ML-r2SCAN shifted to the HSE06 gap predicts that orthorhombic MnInSr2S5 in Cmce, No. 64 has an optical anisotropy Δn in the long-wavelength limit of 0.32. ML-r2SCAN shifted to the HSE06 gap + SOC gives monoclinic InKCs2I4 in P2/m, No. 10 an optical anisotropy Δn in the long-wavelength limit of 0.0130. ML-r2SCAN shifted to the HSE06 gap predicts that monoclinic LiFrF2 in C2/c, No. 15 has an optical anisotropy Δn in the long-wavelength limit of 0.0074. ML-r2SCAN shifted to the HSE06 gap gives rhombohedral AlO2H in R3m, No. 160 an optical anisotropy Δn in the long-wavelength limit of 0.033.